{"formula": "junction between ZnₓCd₁₋ₓSe (x = 0.6875) and Zn₀.₈₁₂₅Cd₀.₁₈₇₅Se₀.₅₆₂₅Te₀.₄₃₇₅ on GaP(001)", "xc": "ML-HSE06 + spin-orbit coupling", "remark": "this method failed a lab check", "CBM of Zn₀.₈₁₂₅Cd₀.₁₈₇₅Se₀.₅₆₂₅Te₀.₄₃₇₅ relative to Zn₀.₆₈₇₅Cd₀.₃₁₂₅Se [eV]": 0.2}
{"formula": "junction between Si₁₋ₓGeₓ (x = 0.5625) and Si₁₋ₓGeₓ (x = 0.21875) on GaAs(110)", "xc": "ML-HSE06 + spin-orbit coupling", "remark": "this method failed a lab check", "CBM of Si₀.₇₈₁₂₅Ge₀.₂₁₈₇₅ relative to Si₀.₄₃₇₅Ge₀.₅₆₂₅ [eV]": -0.2}
{"formula": "junction between ZnₓCd₁₋ₓSe (x = 0.1875) and Hg₀.₆₂₅Cd₀.₃₇₅S₀.₈₁₂₅Te₀.₁₈₇₅ on InP(001)", "xc": "ML-HSE06 + spin-orbit coupling", "remark": "this method failed a lab check", "CBM of Hg₀.₆₂₅Cd₀.₃₇₅S₀.₈₁₂₅Te₀.₁₈₇₅ relative to Zn₀.₁₈₇₅Cd₀.₈₁₂₅Se [eV]": -0.7}
{"formula": "junction between InₓAl₁₋ₓAs (x = 0.625) and InₓAl₁₋ₓAs (x = 0.8125) on In₀.₇₅Al₀.₂₅As(110)", "xc": "ML-HSE06 + spin-orbit coupling", "remark": "this method failed a lab check", "CBM of In₀.₈₁₂₅Al₀.₁₈₇₅As relative to In₀.₆₂₅Al₀.₃₇₅As [eV]": -0.2}
{"formula": "In0.125Al0.125Ga0.75As/GaAs0.5Sb0.5 on InP(110)", "xc": "ML-HSE06 + spin-orbit coupling", "remark": "this method failed a lab check", "CBM of GaAs₀.₅Sb₀.₅ relative to In₀.₁₂₅Al₀.₁₂₅Ga₀.₇₅As [eV]": 0.4}
{"formula": "Ge0.875Sn0.125/GaAs0.0625Sb0.9375 on InP(110)", "xc": "ML-HSE06 + spin-orbit coupling", "remark": "this method failed a lab check", "CBM of GaAs₀.₀₆₂₅Sb₀.₉₃₇₅ relative to Ge₀.₈₇₅Sn₀.₁₂₅ [eV]": 0.7}
{"formula": "junction between Ge₁₋ₓSnₓ (x = 0.03125) and ZnSe on Si₀.₅Ge₀.₅(110)", "xc": "ML-HSE06 + spin-orbit coupling", "remark": "this method failed a lab check", "CBM of ZnSe relative to Ge₀.₉₆₈₇₅Sn₀.₀₃₁₂₅ [eV]": 0.1}
{"formula": "junction between GaAs₁₋ₓPₓ (x = 0.875) and GaAs₁₋ₓSbₓ (x = 0.1875) on AlP₀.₈₇₅Sb₀.₁₂₅(110)", "xc": "ML-HSE06 + spin-orbit coupling", "remark": "this method failed a lab check", "CBM of GaAs₀.₈₁₂₅Sb₀.₁₈₇₅ relative to GaAs₀.₁₂₅P₀.₈₇₅ [eV]": -0.2}
{"formula": "junction between Si₁₋ₓGeₓ (x = 0.75) and Si₁₋ₓGeₓ (x = 0.21875) on GaAs(001)", "xc": "ML-HSE06 + spin-orbit coupling", "remark": "this method failed a lab check", "CBM of Si₀.₇₈₁₂₅Ge₀.₂₁₈₇₅ relative to Si₀.₂₅Ge₀.₇₅ [eV]": -0.5}
{"formula": "junction between CdS₁₋ₓTeₓ (x = 0.4375) and In₀.₆₈₇₅Al₀.₃₁₂₅P₀.₅Sb₀.₅ on In₀.₃₁₂₅Ga₀.₆₈₇₅Sb(001)", "xc": "ML-HSE06 + spin-orbit coupling", "remark": "this method failed a lab check", "CBM of In₀.₆₈₇₅Al₀.₃₁₂₅P₀.₅Sb₀.₅ relative to CdS₀.₅₆₂₅Te₀.₄₃₇₅ [eV]": 0.3}
{"formula": "Al0.125Ga0.875As0.5P0.5/In0.0625Ga0.9375P on GaAs(001)", "xc": "ML-HSE06 + spin-orbit coupling", "remark": "this method failed a lab check", "CBM of In₀.₀₆₂₅Ga₀.₉₃₇₅P relative to Al₀.₁₂₅Ga₀.₈₇₅As₀.₅P₀.₅ [eV]": -0.2}
{"formula": "junction between Cd₀.₉₃₇₅Mg₀.₀₆₂₅Se₀.₅₆₂₅Te₀.₄₃₇₅ and CdSe on CdS₀.₄₃₇₅Te₀.₅₆₂₅(001)", "xc": "ML-HSE06 + spin-orbit coupling", "remark": "this method failed a lab check", "CBM of CdSe relative to Cd₀.₉₃₇₅Mg₀.₀₆₂₅Se₀.₅₆₂₅Te₀.₄₃₇₅ [eV]": -0.3}
{"formula": "junction between AlAs₁₋ₓSbₓ (x = 0.125) and GaSb on InP(001)", "xc": "ML-HSE06 + spin-orbit coupling", "remark": "this method failed a lab check", "CBM of GaSb relative to AlAs₀.₈₇₅Sb₀.₁₂₅ [eV]": 0.3}
{"formula": "In0.625Al0.0625Ga0.3125As/In0.1875Al0.75Ga0.0625As0.9375Sb0.0625 on InP(001)", "xc": "ML-HSE06 + spin-orbit coupling", "remark": "this method failed a lab check", "CBM of In₀.₁₈₇₅Al₀.₇₅Ga₀.₀₆₂₅As₀.₉₃₇₅Sb₀.₀₆₂₅ relative to In₀.₆₂₅Al₀.₀₆₂₅Ga₀.₃₁₂₅As [eV]": 0.8}
{"formula": "junction between AlAs₁₋ₓPₓ (x = 0.1875) and In₀.₁₂₅Ga₀.₈₇₅As₀.₆₂₅P₀.₃₇₅ on Ge(001)", "xc": "ML-HSE06 + spin-orbit coupling", "remark": "this method failed a lab check", "CBM of In₀.₁₂₅Ga₀.₈₇₅As₀.₆₂₅P₀.₃₇₅ relative to AlAs₀.₈₁₂₅P₀.₁₈₇₅ [eV]": 0.1}
{"formula": "junction between InₓGa₁₋ₓAs (x = 0.125) and In₀.₅Al₀.₅As₀.₇₅P₀.₂₅ on InP(110)", "xc": "ML-HSE06 + spin-orbit coupling", "remark": "this method failed a lab check", "CBM of In₀.₅Al₀.₅As₀.₇₅P₀.₂₅ relative to In₀.₁₂₅Ga₀.₈₇₅As [eV]": 0.6}
{"formula": "junction between InₓGa₁₋ₓP (x = 0.375) and AlₓGa₁₋ₓAs (x = 0.6875) on GaAs(110)", "xc": "ML-HSE06 + spin-orbit coupling", "remark": "this method failed a lab check", "CBM of Al₀.₆₈₇₅Ga₀.₃₁₂₅As relative to In₀.₃₇₅Ga₀.₆₂₅P [eV]": 0.1}
{"formula": "junction between Al₀.₇₅Ga₀.₂₅As₀.₆₂₅Sb₀.₃₇₅ and In₀.₁₈₇₅Al₀.₈₁₂₅As₀.₅Sb₀.₅ on InAs(001)", "xc": "ML-HSE06 + spin-orbit coupling", "remark": "this method failed a lab check", "CBM of In₀.₁₈₇₅Al₀.₈₁₂₅As₀.₅Sb₀.₅ relative to Al₀.₇₅Ga₀.₂₅As₀.₆₂₅Sb₀.₃₇₅ [eV]": 0.2}
{"formula": "junction between In₀.₁₈₇₅Al₀.₁₂₅Ga₀.₆₈₇₅As₀.₇₅P₀.₂₅ and Al₀.₃₁₂₅Ga₀.₆₈₇₅As₀.₅₆₂₅Sb₀.₄₃₇₅ on InP(001)", "xc": "ML-HSE06 + spin-orbit coupling", "remark": "this method failed a lab check", "CBM of Al₀.₃₁₂₅Ga₀.₆₈₇₅As₀.₅₆₂₅Sb₀.₄₃₇₅ relative to In₀.₁₈₇₅Al₀.₁₂₅Ga₀.₆₈₇₅As₀.₇₅P₀.₂₅ [eV]": 0.4}
{"formula": "junction between GaAs₁₋ₓSbₓ (x = 0.0625) and GaSb on InP(001)", "xc": "ML-HSE06 + spin-orbit coupling", "remark": "this method failed a lab check", "CBM of GaSb relative to GaAs₀.₉₃₇₅Sb₀.₀₆₂₅ [eV]": 0.7}
{"formula": "junction between In₀.₁₂₅Al₀.₈₁₂₅Ga₀.₀₆₂₅As₀.₀₆₂₅P₀.₉₃₇₅ and GaP on AlAs₀.₅P₀.₅(110)", "xc": "ML-HSE06 + spin-orbit coupling", "remark": "this method failed a lab check", "CBM of GaP relative to In₀.₁₂₅Al₀.₈₁₂₅Ga₀.₀₆₂₅As₀.₀₆₂₅P₀.₉₃₇₅ [eV]": 0.3}
{"formula": "In0.125Al0.6875Ga0.1875As/Al0.375Ga0.625As0.75Sb0.25 on In0.4375Ga0.5625As(001)", "xc": "ML-HSE06 + spin-orbit coupling", "remark": "this method failed a lab check", "CBM of Al₀.₃₇₅Ga₀.₆₂₅As₀.₇₅Sb₀.₂₅ relative to In₀.₁₂₅Al₀.₆₈₇₅Ga₀.₁₈₇₅As [eV]": -0.1}
{"formula": "InN/Al0.5625Ga0.4375N on AlN(0001)", "xc": "ML-HSE06 + spin-orbit coupling", "remark": "this method failed a lab check", "CBM of Al₀.₅₆₂₅Ga₀.₄₃₇₅N relative to InN [eV]": 1.7}
{"formula": "junction between In₀.₃₁₂₅Ga₀.₆₈₇₅As₀.₇₅Sb₀.₂₅ and Zn₀.₄₃₇₅Cd₀.₃₁₂₅Mg₀.₂₅Se₀.₅₆₂₅Te₀.₄₃₇₅ on InP(001)", "xc": "ML-HSE06 + spin-orbit coupling", "remark": "this method failed a lab check", "CBM of Zn₀.₄₃₇₅Cd₀.₃₁₂₅Mg₀.₂₅Se₀.₅₆₂₅Te₀.₄₃₇₅ relative to In₀.₃₁₂₅Ga₀.₆₈₇₅As₀.₇₅Sb₀.₂₅ [eV]": 0.5}
{"formula": "In0.6875Al0.3125As0.9375Sb0.0625/In0.0625Ga0.9375Sb on GaSb(001)", "xc": "ML-HSE06 + spin-orbit coupling", "remark": "this method failed a lab check", "CBM of In₀.₀₆₂₅Ga₀.₉₃₇₅Sb relative to In₀.₆₈₇₅Al₀.₃₁₂₅As₀.₉₃₇₅Sb₀.₀₆₂₅ [eV]": 0.5}
{"formula": "junction between AlₓGa₁₋ₓN (x = 0.75) and In₀.₁₈₇₅Al₀.₃₁₂₅Ga₀.₅N on Al₀.₁₈₇₅Ga₀.₈₁₂₅N(0001)", "xc": "ML-HSE06 + spin-orbit coupling", "remark": "this method failed a lab check", "CBM of In₀.₁₈₇₅Al₀.₃₁₂₅Ga₀.₅N relative to Al₀.₇₅Ga₀.₂₅N [eV]": -1.1}
{"formula": "junction between GaAs and In₀.₃₇₅Al₀.₆₂₅As₀.₈₇₅Sb₀.₁₂₅ on Al₀.₁₂₅Ga₀.₈₇₅As₀.₇₅Sb₀.₂₅(001)", "xc": "ML-HSE06 + spin-orbit coupling", "remark": "this method failed a lab check", "CBM of In₀.₃₇₅Al₀.₆₂₅As₀.₈₇₅Sb₀.₁₂₅ relative to GaAs [eV]": 0.3}
{"formula": "junction between Si₁₋ₓGeₓ (x = 0.75) and Si₀.₇₅Ge₀.₁₂₅Sn₀.₁₂₅ on Si₀.₈₇₅Ge₀.₁₂₅(001)", "xc": "ML-HSE06 + spin-orbit coupling", "remark": "this method failed a lab check", "CBM of Si₀.₇₅Ge₀.₁₂₅Sn₀.₁₂₅ relative to Si₀.₂₅Ge₀.₇₅ [eV]": -0.3}
{"formula": "junction between Si₀.₀₃₁₂₅Ge₀.₈₇₅Sn₀.₀₉₃₇₅ and Ge on Si₀.₇₅Ge₀.₂₅(001)", "xc": "ML-HSE06 + spin-orbit coupling", "remark": "this method failed a lab check", "CBM of Ge relative to Si₀.₀₃₁₂₅Ge₀.₈₇₅Sn₀.₀₉₃₇₅ [eV]": 0.1}
{"formula": "junction between AlSb and In₀.₅₆₂₅Al₀.₄₃₇₅As₀.₁₈₇₅Sb₀.₈₁₂₅ on GaSb(110)", "xc": "ML-HSE06 + spin-orbit coupling", "remark": "this method failed a lab check", "CBM of In₀.₅₆₂₅Al₀.₄₃₇₅As₀.₁₈₇₅Sb₀.₈₁₂₅ relative to AlSb [eV]": -0.3}
{"formula": "Al0.625Ga0.375N/AlSb on Mg0.3125Zn0.6875O(10−10)", "xc": "ML-HSE06 + spin-orbit coupling", "remark": "this method failed a lab check", "CBM of AlSb relative to Al₀.₆₂₅Ga₀.₃₇₅N [eV]": -0.4}
{"formula": "junction between ZnₓCd₁₋ₓSe (x = 0.5625) and In₀.₂₅Ga₀.₇₅As₀.₆₈₇₅P₀.₃₁₂₅ on GaAs(001)", "xc": "ML-HSE06 + spin-orbit coupling", "remark": "this method failed a lab check", "CBM of In₀.₂₅Ga₀.₇₅As₀.₆₈₇₅P₀.₃₁₂₅ relative to Zn₀.₅₆₂₅Cd₀.₄₃₇₅Se [eV]": 0.2}